About these data: all values are estimated by a machine-learned model of the named method and are neither calculated nor measured. Some random noise has been added.

Method: ML-estimated DFT-HSE06; property: attachment energy (one extra neutral interstitial joining a neutral cluster, positive if bound); structure: the complex formed when the Hf_i defect joins the Be2V complex in diamond cubic Si (Fd-3m); value: about 3.25 eV.
The ML-estimated DFT-HSE06 result for the binding energy (positive if they attract) (between neutral defects) of the Au_Si-Cu_Si complex in zincblende SiGe (F-43m, ordered alloy) is about 0.7 eV.
As for the S–Zn complex (S_i–Zn_Ge) in zinc-blende SiGe (alloy with ordered site occupancy), the E_bind (neutral defects, isolated defects minus complex) with ML-estimated DFT-HSE06 comes out at 1.4 eV.
The short answer is that the ML-estimated DFT-HSE06 pairing energy (positive means attraction) for neutral defects for a pair made of a Ti interstitial defect and a Zn interstitial defect in diamond-cubic Ge (Fd-3m) is 1.1 eV.
For vanadium incorporated on the germanium sublattice adjacent to niobium incorporated on the silicon sublattice in zinc-blende SiGe (alloy with ordered site occupancy), ML-estimated DFT-HSE06 gives the binding energy (energy released on pairing) for neutral defects as 1.7 eV.
In the case of a vacancy of Si next to interstitial N in zinc-blende SiGe (F-43m, an ordered alloy), the pairing energy (positive means attraction) for neutral defects from ML-estimated DFT-HSE06 is 2.1 eV.
For the interstitial trapping energy of interstitial S held at a complex of one vacancy and four Si on adjoining lattice sites in diamond-cubic germanium (remark: all defects neutral), ML-estimated DFT-HSE06 yields 3.8 eV.
If you need the binding energy (positive if they attract) (between neutral defects) for Au substituting for Ge adjacent to Hf substituting for Ge in zincblende Si<sub>0.5</sub>Ge<sub>0.5</sub> (alloy with ordered site occupancy), ML-estimated DFT-HSE06 gives 0.43 eV.
The ML-estimated DFT-HSE06 data give the trapping energy (energy released when the neutral cluster binds one more neutral interstitial) for one Fe atom in an interstitial position attached to a vacant site bordered by three Mg in substitutional positions in Si-I as 2.5 eV.
Property: complex binding energy (neutral defects, > 0 is attractive); system: Ti_i-Al_Si in silicon; ML-estimated DFT-HSE06 value: 1.71 eV.
The ML-estimated DFT-HSE06 data give the binding energy (positive if they attract) (between neutral defects) for B on Ge's site next to Pd on Ge's site in zinc-blende SiGe (F-43m, an ordered alloy) as 0.21 eV.
ML-estimated DFT-HSE06 | Au_i–Fe_i in α-germanium | binding energy (neutral defects, positive if bound) | 0.9 eV
What does ML-estimated DFT-HSE06 give for the binding energy of the complex for neutral pair from neutral constituents (positive = bound) of N on Si's site next to interstitial vanadium in diamond cubic Si (Fd-3m)? 2.0 eV.
